Rough figures, taken from calculations and perturbed at random

{"formula": "monoclinic hafnium dioxide", "case": "S substituting for O (S_O)", "xc": "approximate HSE06", "(2+/0) thermodynamic transition level above the valence band edge [eV]": 2.29}
{"formula": "HfZrO4", "sg": "Pc", "case": "Al on Zr's site next to F on O's site, an ordered alloy", "xc": "approximate HSE06", "(-/2-) thermodynamic transition level above the valence band edge [eV]": 5.4}
{"formula": "monoclinic zirconium oxide", "case": "C substituting for O complexed with Mg substituting for Zr (C_O–Mg_Zr)", "xc": "approximate HSE06", "(2-/4-) thermodynamic transition level above the valence band edge [eV]": 3.71}
{"formula": "diamond cubic Si", "sg": "Fd-3m", "case": "P on Si's site next to Sb on Si's site", "xc": "approximate HSE06", "(+/0) thermodynamic transition level above the valence band edge [eV]": 1}
{"formula": "gallium mononitride (GaN)", "case": "O substituting for N complexed with a missing Ga atom (O_N–v_Ga)", "xc": "approximate HSE06", "(0/-) thermodynamic transition level above the valence band edge [eV]": 1.41}
{"formula": "4H-carborundum", "sg": "#186", "case": "B substituting for C complexed with Be substituting for Si (B_C–Be_Si)", "xc": "approximate HSE06", "remark": "B_C–Be_Si can rearrange into a lower defect", "(-/2-) thermodynamic transition level above the valence band edge [eV]": 2.43}
{"formula": "aluminium nitride (AlN)", "case": "N interstitial (N_i)", "xc": "approximate HSE06", "(3+/2+) thermodynamic transition level above the valence band edge [eV]": -0.07}
{"formula": "A-type lanthanum(III) oxide", "case": "Si substituting for La complexed with a missing O atom (Si_La–v_O)", "xc": "approximate HSE06", "(-/2-) thermodynamic transition level above the valence band edge [eV]": 4.89}